Surrogate-model predictions

Mobile interstitial Ti in charge state +1 in HfO2 in P21/c (monoclinic) was studied in surrogate r2SCAN, where its migration barrier equals 2.87 eV.

Diffusing B interstitials [-1] in InGaAs2 (ordered zinc-blende) was studied in surrogate r2SCAN, where its migration barrier equals 0.99 eV.

Within ML-predicted HSE06, Si_int with charge -2 in rhombohedral LiTaO3 is found to have a rate-limiting migration barrier of 1.07 eV.

The 0 state of the Ni_C–V_C complex in 3C-SiC was studied in ML-estimated HSE06, where its hopping barrier for long-range diffusion equals 4.42 eV.

Na substituting Ti and migrating via a Ti vacancy in Ti in P63/mmc (hcp) was studied in ML-predicted r2SCAN, where its activation energy for migration equals 0.94 eV.

Interstitial Co atoms [-1] in zinc-blende ZnTe was studied in estimated r2SCAN, where its energy barrier for diffusion (excluding formation) equals 0.51 eV.

Within ML-estimated r2SCAN, Co_i carrying total charge +1 in TiO2 (rutile) is found to have a migration barrier of 0.94 eV.

Within estimated r2SCAN, Nb(Zr) diffusing via V(Zr) in ZrN in Fm-3m (rock-salt) is found to have a long-range migration barrier of 4.43 eV.

Mo(i) [+3] in Y3Al5O12 (garnet) was studied in estimated HSE06, where its migration energy equals 1.46 eV.

Within ML-estimated r2SCAN, P on the Ga site paired with a Ga vacancy with charge -3 in β-Ga2O3 is found to have a long-range migration barrier of 3.18 eV.

Re migration by the vacancy mechanism in TiC in Fm-3m (rock-salt, on Ti's site, paired with a vacancy of Ti) was studied in ML-r2SCAN, where its long-range migration barrier equals 5.19 eV.

K_W–V_W pair in bcc W was studied in surrogate r2SCAN, where its activation energy for migration equals 2.19 eV.

Interstitial vanadium diffusion in rhombohedral yttrium oxyfluoride (2+ charge state) was studied in ML-r²SCAN, where its migration barrier equals 1.9 eV.

Fe_int [+2] in GeO2 (rutile) was studied in surrogate HSE06, where its migration energy equals 0.84 eV.

Interstitially diffusing Br [+1] in α-quartz SiO2 was studied in ML-estimated HSE06, where its kinetic barrier to long-range diffusion equals 0.54 eV.

P interstitial with charge +1 in Ge in Fd-3m (diamond-cubic) was studied in estimated HSE06, where its migration enthalpy equals 0.48 eV.

The interstitial Ta atom in charge state +2 in zinc-blende GaP was studied in ML-predicted HSE06, where its hopping barrier for long-range diffusion equals 1.83 eV.

La migration by the interstitial mechanism in YF3 in Pnma (orthorhombic, charge +3) was studied in ML-HSE06, where its kinetic barrier to long-range diffusion equals 2.05 eV.

Within ML-predicted r2SCAN, interstitially diffusing Cd in the +2 charge state in cubic BN is found to have a long-range migration barrier of 1.46 eV.

Interstitial Pd diffusion in ZnS in F-43m (zinc-blende, charge 0) was studied in ML-predicted r2SCAN, where its migration barrier equals 0.57 eV.

Ta(i)(+5) in wurtzite AlN was studied in ML-HSE06, where its rate-limiting migration barrier equals 2.2 eV.

The La_Cu-V_Cu pair in fcc Cu was studied in ML-predicted r2SCAN, where its migration barrier equals 1.25 eV.

Within ML-r2SCAN, diffusing C interstitials in charge state +4 in In2O3 in Ia-3 (bixbyite) is found to have a migration barrier of 1.66 eV.

Sn_N–V_N pair in WC-type TaN was studied in ML-estimated r2SCAN, where its migration enthalpy equals 5.44 eV.